Properties predicted by machine learning for possibly hypothetical materials (not simulated directly)

Ce(001) on SrO(001) | ML-r2SCAN+rVV10 (remark: this method failed a lab check) | work of separation: 0.94 J/m2
YNi3 on 3C-SiC(100) | ML-r2SCAN with HSE06 band edges (remark: this method failed a lab check) | n-SBH: 0.53 eV
WVSi2 in #4 | ML-r²SCAN | shear modulus of elasticity: 130 GPa
La6Y4Ni6Ge9Pt13 in #164 | ML-r²SCAN | bulk modulus B: 127 GPa
amorphous Ga26Sb31Se27Te16 | ML-r2SCAN+D3 (remark: a learned potential made the glass) | formation energy per atom (ΔEf): -0.26 eV per atom
Y2HgTe4 in #10, (110) surface | ML-r²SCAN | E_surf: 0.30 J/m2
Ag10Cu4Sc5Y5 in #115 | ML-r²SCAN | shear modulus of elasticity: 28.1 GPa
ScY5N6 in #12 | ML-r²SCAN | isotope-pure κph at T = 300 K, averaged over directions (BTE, r2SCAN): 7.7 W m-1 K-1
Ni2Hf2Sc in #127 | ML-r²SCAN | plasma frequency: 2.88 eV
Mo2WO8 in #65 | ML-r²SCAN | orientation-averaged linear expansion coefficient α(300 K): 4.3 ×10⁻⁶ K⁻¹
Zn2HgSiS5 in #1, F_S center | an ML model of the study of a defect (r2SCAN+rVV10, against HSE06's band edges) (remark: further charges may be stable) | ΔEf of the defect at midgap under optimal growth conditions for its formation: 0.91 eV
Cd3Yb5Li4Sb5 in #190 | ML-r²SCAN | bulk modulus B: 44.4 GPa
NiLaO3 in #194 | ML-r²SCAN (remark: without LO-TO splitting) | highest Γ-point phonon frequency: 659 1/cm
KLuW2O8 (KLuW) in #15 | ML-r²SCAN (remark: without LO-TO splitting) | highest Γ-point phonon frequency: 942 1/cm
Ta10Ge6B in P-31m | ML-r²SCAN | plasma frequency: 3.22 eV
Pb(111) on AlF3(01−12) (rhombohedral trifluoride structure) | ML-r2SCAN+rVV10 (remark: this method failed a lab check) | work of separation: 0.24 J/m2